Properties predicted by machine learning for materials that may not exist (not simulated directly).

Q: What does ML-r2SCAN+U give for AlTi17O36 (I-4m2, no. 119) (at 300 K)?
A: The lattice thermal diffusivity is 1.4 mm²/s.

Q: What does ML-r2SCAN give for NaInAsH (P3m1, no. 156) (at 300 K)?
A: The lattice thermal diffusivity is 1.6 mm²/s.

Task: estimate the ML-r2SCAN result for ZnTaO3F (P-1, no. 2) (at 300 K).
Answer: lattice thermal diffusivity 1.2 mm²/s

Q: What does ML-r2SCAN give for RbHg(OCN)3 (Pnma, no. 62) (at 300 K)?
A: The lattice thermal diffusivity is 0.36 mm²/s.

Task: estimate the ML-r2SCAN result for InSn3F15 (R-3c, no. 167) (at 300 K).
Answer: lattice thermal diffusivity 1.0 mm²/s

Task: estimate the ML-r2SCAN result for Mg3Zr4SiSnN10 (C2/m) (at 300 K).
Answer: lattice thermal diffusivity 2.4 mm²/s

Q: What does ML-r2SCAN+rVV10 give for Mg2Sn2AsP3 (C2, no. 5) (at 300 K)?
A: The lattice thermal diffusivity is 10 mm²/s.

Q: What does ML-r2SCAN+U give for RbCoF3 (C2/m) (at 300 K)?
A: The lattice thermal diffusivity is 0.9 mm²/s.

Task: estimate the ML-r2SCAN result for PrNbO4 (Cmc21, no. 36) (at 300 K).
Answer: lattice thermal diffusivity 0.8 mm²/s

Q: What does ML-r2SCAN+U give for La2CrO5 (Pnma, no. 62) (at 300 K)?
A: The lattice thermal diffusivity is 1.1 mm²/s.

Q: What does ML-r2SCAN give for Ca3Cd6Te4S5 (P1, no. 1) (at 300 K)?
A: The lattice thermal diffusivity is 0.8 mm²/s.

Q: What does ML-r2SCAN give for CdHPO3 (R-3, no. 148) (at 300 K)?
A: The lattice thermal diffusivity is 0.9 mm²/s.

Task: estimate the ML-r2SCAN result for CaAu2(SO4)4 (C2/m) (at 300 K).
Answer: lattice thermal diffusivity 1.2 mm²/s

Task: estimate the ML-r2SCAN result for Ca2ErPtRhF14 (P1) (at 300 K).
Answer: lattice thermal diffusivity 0.5 mm²/s

Task: estimate the ML-r2SCAN result for Li4Ca2MgC2N6 (C2/m, no. 12) (at 300 K).
Answer: lattice thermal diffusivity 1.9 mm²/s

Task: estimate the ML-r2SCAN result for AcErTiO5 (I-4, no. 82) (at 300 K).
Answer: lattice thermal diffusivity 1.3 mm²/s